At the ML-HSE06+SOC level, an In0.125Al0.625Ga0.25N/GaN heterostructure on a (10−10) ZnO substrate (remark: this method failed a lab check) shows a hole barrier from the first layer into the second of -0.30 eV.

At the ML-r²SCAN level, monoclinic BaCa3Ag2 (space group C2/m) shows a plasma frequency of 2.49 eV.

According to ML-r²SCAN, amorphous Sn65Ge24Se11 oxide (remark: a learned potential made the glass) has a static dielectric constant of 12.6.

At the ML-r²SCAN level, orthorhombic TbReB4 (space group Pbam) shows a bulk modulus of 241 GPa.

At the ML-RPBE level, the cubic FeCo3(111) surface (space group Pm-3m) shows an adsorption energy of N by RPBE of -0.35 eV.

At the ML-r²SCAN level, orthorhombic GePb6Se12S2 (space group Pca2_1) shows an estimated band gap of 1.04 eV.

According to ML-r²SCAN, hexagonal LaCrSn3 (space group P6_3/mmc) has a formation energy of -0.38 eV/atom.

At the ML-r2SCAN+U level, tetragonal ZnCo3O(PO4)3 (space group I4/mmm) shows a hole mass of 4.2 m_e.

According to ML-HSE, monoclinic Ca3V2O5 (space group C2/m) has an estimated band gap of 3.25 eV.

According to ML-r2SCAN+rVV10, monoclinic Rb4SbP3Cl20 (space group P2_1/m) has an electron effective mass of 3.6 m_e.

According to ML-r²SCAN, cubic Sr3In2Ge3O12 (space group Ia-3d) has an estimated band gap of 3.30 eV.

At the ML-r²SCAN level, orthorhombic Mn2Pt3Al (space group Cmmm) shows a plasma frequency of 3.48 eV.